Surrogate-model predictions

Cu6Sn5 (001)/scandium monosulfide (100)
functional: surrogate r2SCAN+rVV10
interfacial work of separation: 1.1 J/m²